A machine-learned model estimated all of the following values to approximate the stated functional; they are not calculations or measurements. Some random noise has been added.

The neutral binding energy (referenced to the two isolated neutral defects, positive if pairing is favoured) for 1L molybdenum disulfide with an added S atom on top of the layer sitting right next to C occupying one S site, according to ML-estimated HSE, is 2.5 eV.
[ML-estimated HSE] The defect-pair binding energy for the 1NN complex of one C atom in place of a host Se atom with the Pd adatom in 1L tungsten diselenide (remark: all defects neutral) is 2.0 eV.
The value we adopt for the ML-estimated HSE binding energy (positive if they attract) (between neutral defects) of Sb on As's site next to Te on As's site in zinc-blende AlAs (F-43m) is about 0.6 eV.
For the complex binding energy (positive if bound) for neutral pair from neutral constituents of the Sb-Sr pair (Sb_Se–Sr_W) in 2H-Se2W, ML-estimated HSE yields 0.76 eV.
Going by ML-estimated HSE, the pair binding energy (energy cost of separating the pair) for neutral defects for Ba on Ti's site next to Sr on Ti's site in rutile TiO2 (P42/mnm) should be about 0.9 eV.
Our ML-estimated HSE estimate of the binding energy (positive if they attract) (between neutral defects) for the O_i-Ni_i associate in θ-alumina (C2/m, No. 12) is 3.82 eV.
For the cobalt-tungsten pair (Co<sub>Si</sub>–W<sub>Si</sub>) in 4H-SiC, we find the ML-estimated HSE binding energy of the complex (neutral pair from neutral constituents, positive = bound) to be 0.94 eV.
